{"formula": "SnSb2O6", "sg": "R3m", "xc": "ML-r2SCAN meta-GGA", "electron density of states mass [m_e]": 0.83}
{"formula": "CrZnAgH6", "sg": "P-31c", "xc": "ML-r2SCAN+U", "electron density of states mass [m_e]": 1.40}
{"formula": "Sc2Ba3O4S2", "sg": "I4/mmm", "xc": "ML-r2SCAN meta-GGA", "electron density of states mass [m_e]": 1.14}
{"formula": "Al2Ca3Na2F14", "sg": "I2_13", "xc": "ML-r2SCAN meta-GGA", "electron density of states mass [m_e]": 0.59}
{"formula": "Hf2Ce2RbBr13Cl4", "sg": "C2/c", "xc": "ML-r2SCAN+rVV10", "electron density of states mass [m_e]": 32}
{"formula": "C10H21Br2N3", "sg": "P2_1", "xc": "ML-r2SCAN+rVV10", "electron density of states mass [m_e]": 4.2}
{"formula": "Ga2SiO5", "sg": "P2_1/m", "xc": "ML-r2SCAN meta-GGA", "electron density of states mass [m_e]": 0.38}
{"formula": "AgNb2F11", "sg": "Ibam", "xc": "ML-r2SCAN meta-GGA", "electron density of states mass [m_e]": 10.9}
{"formula": "WNiUO6", "sg": "P2/m", "xc": "ML-r2SCAN+U+rVV10", "electron density of states mass [m_e]": 9.5}
{"formula": "AlEuKH6", "sg": "F-43m", "xc": "ML-r2SCAN meta-GGA", "electron density of states mass [m_e]": 0.63}
{"formula": "TiTaMgNaH2F15", "sg": "Cm", "xc": "ML-r2SCAN+U", "electron density of states mass [m_e]": 26.1}
{"formula": "Sn3CaTe4", "sg": "Cmmm", "xc": "ML-r2SCAN+rVV10", "electron density of states mass [m_e]": 0.30}
{"formula": "CaYAgSe2S", "sg": "Cmcm", "xc": "ML-r2SCAN+rVV10", "electron density of states mass [m_e]": 0.93}
{"formula": "Sn2DyPrO7", "sg": "P2_12_12_1", "xc": "ML-r2SCAN meta-GGA", "electron density of states mass [m_e]": 0.37}
{"formula": "SnLi4SiO6", "sg": "C2", "xc": "ML-r2SCAN meta-GGA", "electron density of states mass [m_e]": 0.55}
{"formula": "W2Hg2O7", "sg": "P2/c", "xc": "ML-r2SCAN meta-GGA", "electron density of states mass [m_e]": 2.55}
{"formula": "Ga2Mg2S5", "sg": "R3m", "xc": "ML-r2SCAN+rVV10", "electron density of states mass [m_e]": 0.251}
{"formula": "CaGa4P4S", "sg": "R3m", "xc": "ML-r2SCAN meta-GGA", "electron density of states mass [m_e]": 1.01}
{"formula": "AgInCa3Li2B6Te7", "sg": "C2", "xc": "ML-r2SCAN+rVV10", "electron density of states mass [m_e]": 1.24}
{"formula": "SrZn15S16", "sg": "Pc", "xc": "ML-r2SCAN meta-GGA", "electron density of states mass [m_e]": 0.223}
{"formula": "Nb2PbO6", "sg": "C2/c", "xc": "ML-r2SCAN meta-GGA", "electron density of states mass [m_e]": 4.9}
{"formula": "LiCs2P", "sg": "Cmcm", "xc": "ML-r2SCAN+rVV10", "electron density of states mass [m_e]": 0.32}
{"formula": "Ga2TlRbCl8", "sg": "R-3", "xc": "ML-r2SCAN+rVV10", "electron density of states mass [m_e]": 0.72}
{"formula": "K2ZnSiSe4", "sg": "Fddd", "xc": "ML-r2SCAN+rVV10", "electron density of states mass [m_e]": 0.57}